Surrogate-model predictions

Compound, Theory, Remark, Work of separation [J/m²]
Immm CsS(010) on P63mc CdBr2(0001) [4H polytype], ML-r2SCAN+rVV10, -, 0.22
tetragonal Ti5Si4(001) on cubic Ca(111), ML-r2SCAN+rVV10, -, 2
fcc Ni(111) on trigonal Hf2N2S(0001), ML-r2SCAN+rVV10, this method failed a lab check: work of separation, 2.4
PdSi(111)–Li(110) interface, ML-r2SCAN+rVV10, "this method has passed no lab check, and failed one on pairs that react", 2.34
I4/mcm Cr5B3(101) on P63/mmc Ta4AlC3(0001), ML-r2SCAN+rVV10, -, 5.56
Fm-3m VH2(110) on Cmme Pb2OClF(010), ML-r2SCAN+rVV10, this method failed a lab check: work of separation, 0.65
P63/mmc Ti2InN(10-10) on Pm-3m SmRh(110), ML-r2SCAN+rVV10, -, 2.07
rock-salt ThSe(100) on tetragonal ZnF2(100), ML-r2SCAN+rVV10, this method failed a lab check: work of separation, 1.11
P-3m1 CaI2(0001) on Cmcm AgCuS(001), ML-r2SCAN+rVV10, -, 0.23
orthorhombic PtGe(011) on orthorhombic Cu3Sn(001), ML-r2SCAN+rVV10, -, 1.69
P63/mmc PdTe(10-10) on P63/mmc Mg(0001), ML-r2SCAN+rVV10, -, 1.37
cubic GaSb(110) on orthorhombic GdAlO3(100), ML-r2SCAN+rVV10, -, 0.48
Fm-3m TaC(100) on R-3m TlBiS2(10-11), ML-r2SCAN+rVV10, this method failed a lab check: work of separation, 0.73
C2/c Nb2O5(001) on P-3m1 ZrS2(0001), ML-r2SCAN+rVV10, -, 0.24
rhombohedral GaF3(01-12) on cubic BeS(110), ML-r2SCAN+rVV10, -, 0.95
R-3m B6As(0001) on R-3m B6P(0001), ML-r2SCAN+rVV10, -, 6.38
P63/mmc Ta4AlC3(0001) on Fm-3m Yb(100), ML-r2SCAN+rVV10, -, 2.56
orthorhombic YSi(111) on hexagonal MoC(10-10), ML-r2SCAN+rVV10, -, 3.16
bcc Ta(110) on orthorhombic Pd2B(101), ML-r2SCAN+rVV10, -, 4.58
orthorhombic BaPd(010) on cubic CsCl(110), ML-r2SCAN+rVV10, this method failed a lab check: work of separation, 0.3
Fddd TiSi2(010) on Aea2 Si2CN4(100), ML-r2SCAN+rVV10, this method failed a lab check: work of separation, 1.43
Fm-3m LaS(100) on Pm-3m K3OI(100), ML-r2SCAN+rVV10, this method failed a lab check: work of separation, 1.13
Fm-3m Al(100) on Fd-3m Ge(110), ML-r2SCAN+rVV10, this method failed a lab check: work of separation, 1.83
trigonal Sc2C(0001) on cubic TiRu(110), ML-r2SCAN+rVV10, -, 3.58
orthorhombic Cu3Sn(100) on L12 ScRh3(111), ML-r2SCAN+rVV10, -, 3.61
rhombohedral BaTiF6(11-20) on cubic Mg2Sn(111), ML-r2SCAN+rVV10, -, 0.64
polar orthorhombic hafnia-type ZrO2(110)–Ce(111) interface, ML-r2SCAN+rVV10, this method failed a lab check: a work of adhesion's change between two substrates, 2.05
cubic PbS(100) on defect chalcopyrite ZnIn2Te4(001), ML-r2SCAN+rVV10, -, 0.62
cubic GaAs(110) on cubic Ba2MgWO6(100), ML-r2SCAN+rVV10, -, 0.64
NaTl-type LiGa(110) on tetragonal CuGaS2(110), ML-r2SCAN+rVV10, this method failed a lab check: work of separation, 1.08
orthorhombic TiGe2(001) on cubic RhSi(111), ML-r2SCAN+rVV10, -, 3.3
P63/mmc InSe(0001) on I4/mmm Sr4P2O(110), ML-r2SCAN+rVV10, -, 0.45